Surrogate-model predictions

At the ML-estimated HSE06 hybrid DFT level, a defect pair of carbon substituting for arsenic and molybdenum substituting for gallium (CAs–MoGa) in ZB GaAs (remark: shallow levels aren't counted) shows a (0/+1) thermodynamic transition level above the valence band edge of 0.46 eV.

According to ML-HSE06 hybrid DFT, Ta on Hf's site next to interstitial K in monoclinic HfO2 (P21/c) has a binding energy of the complex (positive = bound) for neutral pair from neutral constituents of 0.94 eV.

At the ML-predicted HSE06 hybrid DFT level, a defect pair of chlorine substituting for nitrogen and silicon substituting for gallium (ClN–SiGa) in hexagonal GaN (remark: shallow levels aren't counted) shows a (+1/+3) thermodynamic transition level below the conduction band edge of 0.9 eV.

At the ML-estimated HSE06 hybrid DFT level, a defect pair of tellurium substituting for oxygen and zirconium substituting for gallium (TeO–ZrGa) in beta-Ga₂O₃ (C2/m) (remark: shallow levels aren't counted) shows a (+1/+3) thermodynamic transition level above the valence band edge of 1.32 eV.

At the ML-HSE06 hybrid DFT level, a defect pair of nitrogen substituting for oxygen and tantalum substituting for indium (NO–TaIn) in bixbyite In₂O₃ (remark: shallow levels aren't counted) shows a (+3/+5) thermodynamic transition level below the conduction band edge of 1.95 eV.

According to estimated HSE06 hybrid DFT, a defect pair of lanthanum substituting for indium and magnesium substituting for zinc (LaIn–MgZn) in ZnGaInO₄ (P2/m) (an ordered alloy) has a binding energy of the complex (positive = bound) for (La_In-Mg_Zn)⁰ from La_In⁰ + Mg_Zn⁰ of 0.01 eV.

At the surrogate HSE06 hybrid DFT level, a defect pair of magnesium substituting for silicon and antisite silicon on the carbon sublattice (MgSi–SiC) in 4H-SiC shows a binding energy of the complex (positive = bound) for (Mg_Si-Si_C)⁻¹ from Mg_Si⁻¹ + Si_C⁰ of 0.72 eV.

According to estimated r2SCAN meta-GGA, helium hopping between interstitial positions in MgO (Fm-3m) (rock-salt, q = +2) has a migration barrier of 1.12 eV.